Estimates, from a fitted model

For each compound: ML-estimated lattice parameter [Angstrom]; ML-estimated bulk modulus [GPa]; ML-estimated enthalpy of formation from the elements [eV atom⁻¹]; ML-estimated melting temperature [K]
tetragonal Ta$_{3.4}$Ni$_{5.6}$P$_{4}$ (tantalum nickel phosphide) (I4/m) is 8.6 217 -0.76 1800
hexagonal Dy$_{2}$Co$_{0.87}$Si$_{2.36}$Ge$_{0.59}$ (P6/mmm) is 7.2 105 -0.8 1800
cubic Ti$_{4}$Re$_{2}$O (titanium rhenium oxide) (Fd$\bar{3}$m) is 10.5 244 -1.0 2100
trigonal Sn$_{2}$Ti$_{3}$P$_{6}$S$_{25}$ (P$\bar{3}$1c) is 10.0 16.3 -0.62 790
hexagonal Sr-Ga-Pb-Tl compound Sr$_{5}$Ga$_{4.95}$Pb$_{0.05}$Tl (P$\bar{6}$m2) is 6.6 36.3 -0.46 1100
hexagonal Nb-Cu-Pd compound Nb$_{2}$CuPd (P6$_{3}$/mmc) is 3.48 185 -0.19 1500
tetragonal Dy$_{2}$Ga$_{4}$FeGe$_{2}$ (dysprosium gallium iron germanide) (I4/mmm) is 4.13 90 -0.59 1300
Rb3Mg20Sb14 (Pm-3m) is 4.67 30.3 -0.55 1200
AgIn1.19Ti0.81Se4 (Fd-3m) is 9.8 47.1 -0.72 1100
trigonal Co$_{3.59}$Fe$_{0.41}$Nb$_{2}$O$_{9}$ (cobalt iron niobium oxide) (P$\bar{3}$c1) is 5.29 163 -2.1 1600
rhombohedral Cs$_{2}$LiSmCl$_{6}$ (cesium lithium samarium chloride) (R$\bar{3}$m) is 8.9 21.4 -2.5 1000
hexagonal Cu$_{0.54}$Ge$_{0.06}$In$_{0.2}$Sn$_{0.2}$ (P6$_{3}$/mmc) is 5.22 85 -0.07 810
Mg8C4Cl9N7 (P3m1) is 4.44 42.8 -1.3 970
cubic Ni$_{2}$MnSn$_{0.8}$As$_{0.2}$ (nickel manganese tin arsenide) (Fm$\bar{3}$m) is 6.7 133 -0.30 1300
tetragonal Yb-Fe-Bi-Pd compound YbFeBi$_{2}$Pd$_{2}$ (I$\bar{4}$2d) is 7.8 94 -0.50 1100
cubic Na$_{7}$PN$_{4}$ (P$\bar{4}$3n) is 7.9 50 -0.39 1100